{"compound": "CsHf2Zr3N6 (cesium hafnium zirconium nitride)", "space_group": "R-3m", "method": "ML-DFT (r2SCAN)", "compression modulus [GPa]": 183}
{"compound": "PbMg2Cl6 (lead magnesium chloride)", "space_group": "P-31m", "method": "ML-r2SCAN+rVV10", "compression modulus [GPa]": 38.5}
{"compound": "Mg4In16Ga2Pd intermetallic", "space_group": "P-1", "method": "ML-DFT (r2SCAN)", "compression modulus [GPa]": 47.2}
{"compound": "Sc4PPt3", "space_group": "Cmmm", "method": "ML-DFT (r2SCAN)", "compression modulus [GPa]": 129}
{"compound": "BaLuTaGeO10", "space_group": "I-4", "method": "ML-DFT (r2SCAN)", "compression modulus [GPa]": 108}
{"compound": "MgB2N4", "space_group": "C2/c", "method": "ML-DFT (r2SCAN)", "compression modulus [GPa]": 171}
{"compound": "K2Li3V5Hg5O20", "space_group": "P-421m", "method": "ML-DFT (r2SCAN)", "compression modulus [GPa]": 48.4}
{"compound": "Pd7Ga intermetallic", "space_group": "I4/mmm", "method": "ML-DFT (r2SCAN)", "compression modulus [GPa]": 181}